Surrogate-model predictions for possibly hypothetical materials (not calculations).

At the ML-r²SCAN+rVV10 level, amorphous aluminum tin hafnium oxide (Al0.46Sn0.31Hf0.23O1.77) (remark: a learned potential made the glass) shows a density of 6.08 g/cm³. At the ML-r²SCAN+rVV10 level, amorphous Si24As34S42 (remark: a learned potential made the glass) shows a density of 2.78 g/cm³.